{"formula": "a-Zr–Ni–Co (65 at.% Zr, 18 at.% Ni and 17 at.% Co)", "xc": "ML-DFT (r2SCAN)", "remark": "a learned potential made the glass", "mass density (ρ) [g/cm3]": 7.2}